Machine-learning estimates, not calculations

Q: What does ML-predicted r2SCAN+rVV10 give for a film of Im-3m molybdenum(110) on P63/mmc thallium indium disulfide (10-12) (remark: this method failed a lab check: work of separation)?
A: The work of separation is 2.16 J/m².

Task: estimate the ML-predicted r2SCAN+rVV10 result for a film of Fm-3m scandium antimonide (100) on P-3m1 Co2AlSi2(01-11).
Answer: work of separation 1.64 J/m²

Task: estimate the ML-predicted r2SCAN+rVV10 result for a film of Fm-3m aluminum(111) on I4/mmm Ca4P2O(001) (remark: this method failed a lab check: work of separation).
Answer: work of separation 1.09 J/m²

Task: estimate the ML-predicted r2SCAN+rVV10 result for the interface between iridium(111) and Mo-terminated strontium molybdate(IV) (001) (cubic perovskite structure) (remark: this method has passed no lab check, and failed one on pairs that react).
Answer: work of separation 2.8 J/m²

Task: estimate the ML-predicted r2SCAN+rVV10 result for the interface between chromium(110) and titanium dioxide (101) (rutile structure) (remark: this method failed a lab check: a work of adhesion's change between two substrates).
Answer: work of separation 2.21 J/m²

Q: What does ML-predicted r2SCAN+rVV10 give for a film of P-3m1 lanthanum oxysulfide (01-11) on I-4 zinc gallium selenide (001)?
A: The work of separation is 1.02 J/m².

Task: estimate the ML-predicted r2SCAN+rVV10 result for a film of P63/mmc dysprosium(10-10) on Cmcm CaTi2O4(021).
Answer: work of separation 3.14 J/m²

Task: estimate the ML-predicted r2SCAN+rVV10 result for a film of Immm Ti3B4(001) on P42/mnm titanium dioxide (110) (remark: this method failed a lab check: work of separation).
Answer: work of separation 3.11 J/m²